ML estimates for materials that may not exist

crystal  space group  system  theory  remark  result
tetragonal ZnLuON  P4_2/m, No. 84  -  ML-HSE  -  predicted band gap E_g 2.93 eV
tetragonal Ca4Sb2O(001)/tetragonal CuInS2(110) stack  -  -  ML-r²SCAN+rVV10 with HSE06 band edges  -  band offset VBM(Ca4Sb2O) − VBM(CuInS2) 0.71 eV
orthorhombic Mn3PdF8  Cmmm, No. 65  -  ML-r²SCAN+U and HSE06  -  electronic part of the relative permittivity (ε_el) 2.61
monoclinic AuInTe2  C2/c, No. 15  H interstitial defect (H_i)  ML-DD-RSH-CAM  further charges may be stable  (1+/0) defect level above the top of the valence band 1.08 eV
rhombohedral Ca4S3  R-3m, No. 166  -  ML-r²SCAN  -  unscreened plasma frequency 1.31 eV
1L-PtSe2 supported on PtTe  -  -  ML-r²SCAN+rVV10 with HSE06 band edges  this method failed a lab check  Schottky barrier Φ_n 0.84 eV
cubic CrRhGa2  Fm-3m, No. 225  -  ML-r²SCAN  -  predicted band gap E_g 0.00 eV
cubic Cu3NbSe4(110)/pyrochlore Sm2Zr2O7(110) stack  -  -  ML-r²SCAN+rVV10 with HSE06 band edges  4f levels left out  band offset VBM(Cu3NbSe4) − VBM(Sm2Zr2O7) 2.36 eV
rhombohedral Y2Ga3O6N  R3m, No. 160  -  ML-r²SCAN  -  average lattice thermal conductivity κ_L at room temperature without isotope scattering (Boltzmann transport equation, r2SCAN) 9.0 W/mK
amorphous Sb12Mg18S63Te7  -  -  an ML model of a learned potential  -  density 3.28 g cm⁻³
hexagonal Hf4GeC2S  P-6m2, No. 187  -  ML-HSE  -  predicted band gap E_g 0.00 eV
monoclinic SrZnAl2S5  C2/m, No. 12  -  ML-HSE06+D3  -  static dielectric constant 10.2
orthorhombic CsNdHgSe3  Cmcm, No. 63  -  ML-DD-RSH-CAM with spin-orbit coupling  4f levels left out  predicted band gap E_g 2.70 eV
melt-quenched amorphous Ta0.5Hf0.45Al0.05Ox  -  -  ML-r²SCAN with HSE06's shift  a learned potential made the glass; this method failed a lab check  predicted Tauc bandgap E_g 4.84 eV
ZrCuS2  P4/nmm  -  ML-PBEsol + SOC  -  bulk resistivity at room temperature 52 uOhm cm
Sn7TiO16  P1  -  ML-r²SCANh  -  static dielectric constant 14.8